Machine-learning estimates, not calculations

| formula | method | remark | W_sep [J m-2] |
|---|---|---|---|
| Fd-3m HfMo2(110) on P2_1/m ZrS3(001) | ML-r2SCAN+rVV10 | this method failed a lab check: work of separation | 2.96 |
| P4/mmm CoPt(001) on Pmmn RuB2(110) | ML-r2SCAN+rVV10 | - | 4.48 |
| Co(0001) on LaScO3(010) | ML-r2SCAN+rVV10 | this method failed a lab check: a work of adhesion's change between two substrates | 1.29 |
| Fm-3m YSe(100) on I4/mmm La2O2Te(102) | ML-r2SCAN+rVV10 | this method failed a lab check: work of separation | 0.9 |
| Im-3m Cr(110) on R-3m Ca2PI(0001) | ML-r2SCAN+rVV10 | this method failed a lab check: work of separation | 0.54 |
| Cmcm SrSn(111) on Im-3m Nb(100) | ML-r2SCAN+rVV10 | - | 2.44 |
| R-3m HgIn(10-14) on Pm-3m TiTc(111) | ML-r2SCAN+rVV10 | - | 2.72 |
| R-3m PtCoO2(01-12) on Pnnm CuSe2(101) | ML-r2SCAN+rVV10 | - | 1.22 |
| Ir(001) on Ta-ended Ta2N(0001) | ML-r2SCAN+rVV10 | this method has passed no lab check, and failed one on pairs that react | 7.61 |
| P63/mmc Ru(0001) on Pm-3m TiIr3(111) | ML-r2SCAN+rVV10 | - | 6.2 |
| Pm-3m ScAl3(111) on Pm-3m BaMoO3(110) | ML-r2SCAN+rVV10 | - | 1.79 |
| Pm-3m YbIn(110) on F-43m TbNiSb(110) | ML-r2SCAN+rVV10 | this method failed a lab check: work of separation | 1.83 |